Neural-network predictions (not calculations):

ML-r²SCAN gives the (130) surface of Ti8MoIr4 (Cmmm) a work function of 3.86 eV.

ML-r²SCAN gives Li2ZrSeO6 (R3) (at T = 300 K) an isotopically pure lattice thermal conductivity of 6.9 W/(m K).

ML-r²SCAN predicts that BiNb on amorphous ZrO2 with 4.5 O/nm² between them (remark: a learned potential made the glass; this method failed a lab check) has an effective work function of 4.35 eV.

ML-r2SCAN+rVV10 gives SrAg2SiS4 (P2/c) a hole mass of 0.57 m_e.

ML-r²SCAN gives the interface between RuAu and a-Al2O3 (remark: a learned potential made the glass; this method failed a lab check) an effective work function of 4.86 eV.

ML-r²SCAN predicts that amorphous CoBC (atomic ratio Co:B:C = 54:42:4) (remark: a learned potential made the glass) has a density of 7.47 g/cm³.

ML-r²SCAN predicts that YSc2Sn3Pt18 (P-31m) has a bulk modulus of 211 GPa.

ML-r²SCAN gives Ti2V4Al3 (C2/m) a shear modulus of 66 GPa.

ML-r2SCAN+rVV10 with HSE06 band edges predicts that the Si2N2O(110)/SnS2(0001) interface has a valence offset (film less substrate) of 0.30 eV.

ML-r2SCAN with HSE06 band edges gives RuGa on AlSb(001) (remark: this method failed a lab check) an electron barrier of 1.08 eV.

ML-r²SCAN gives Tb3Ga2Sb14Pt7 (Pa-3) a phonon-limited resistivity at 300 K of 86 μΩ cm.

ML-r2SCAN+rVV10 gives Bi2SeS2 (R-3m) (remark: without LO-TO splitting) a highest zone-center phonon of 251 cm⁻¹.